Estimates for ideal, clean interfaces

Formula; Theory; Work of separation [J/m²]
I4/mmm Na2HgO2(001) covered by F-43m InSb(110); ML-predicted r2SCAN+rVV10; 0.2
Pnma BaBr2(001) covered by P6_3mc AlN(10-10); ML-predicted r2SCAN+rVV10; 0.68